Crystal  Space group  System  Theory  Remark  Result
amorphous Si0.627C0.133N0.24:H (25 at.% H, mass density 2.254 g cm⁻³)  -  -  ML-r2SCAN  a learned potential made the glass  static relative permittivity 10.0
ZrW2B  Cmcm  (131) face  ML-r2SCAN  -  surface energy σ 3.18 J m-2
Ca2TiSnSi2O10  P-1  Al-on-Sn substitution  ML-r2SCAN with HSE06 band edges  further charges may be stable  charge-state transition level (0/+) referenced to the VBM 1.13 eV
SrHf(BO3)2  R-3  (0001) surface, from the bulk band edges  ML-HSE06  -  ionization potential 5.53 eV
amorphous Zn47B40Al13 oxide  -  -  ML-r2SCAN with HSE06's shift  a learned potential made the glass; this method failed a lab check  predicted Tauc bandgap Eg 4.19 eV
junction between SrSnO3 and CaHfxSn1−xO3 (x = 0.5), coherently strained to (001)-oriented SrGeO3  -  -  an ML model of a dielectric-dependent hybrid + SOC  this method failed a lab check  conduction band offset ΔEc (positive if lower in SrSnO3) 2.11 eV
junction between In0.25Ga0.75As0.3125Sb0.6875 and InAs, coherently strained to (001)-oriented InP  -  -  ML-HSE06 + SOC  this method failed a lab check  valence band offset ΔEv (positive if lower in InAs) 0.54 eV
KTaO3/AgNbO3 on SrSnO3(001)  -  -  an ML model of a dielectric-dependent hybrid + SOC  this method failed a lab check  valence band offset ΔEv (positive if lower in AgNbO3) -0.78 eV
AgYSnSe4  I-4  at T = 300 K  ML-r2SCAN+rVV10  -  phonon thermal conductivity of the isotopically pure crystal 0.58 W/(m·K)
MgNb3Bi3AuO14  P1  -  ML-r2SCAN  -  formation energy per atom -2.13 eV/atom
amorphous Sr46Hf41Si13 oxide  -  -  ML-r2SCAN+rVV10  a learned potential made the glass  formation energy relative to the pure elements -3.46 eV/atom
Fe2GaO6  P-421m  -  ML-r2SCAN  -  formation energy per atom -1.41 eV/atom
orthorhombic Bi2SiO5  Cmc21  Pb-on-Bi substitution  ML-r2SCAN with HSE06 band edges  further charges may be stable  charge-state transition level (−/0) referenced to the VBM 1.08 eV
ScGa2 deposited on In2AsP (110)  -  -  ML-r2SCAN  -  interfacial energy γ 0.29 J m-2
junction between InAs1−xPx (x = 0.9375) and Al0.5Ga0.5As0.375Sb0.625, coherently strained to (001)-oriented InP  -  -  ML-HSE06 + SOC  this method failed a lab check  conduction band offset ΔEc (positive if lower in InAs0.0625P0.9375) 0.75 eV
Ca4HfS6  R-3c  (01-12) face, from the bulk band edges  ML-HSE06  -  ionization potential 4.54 eV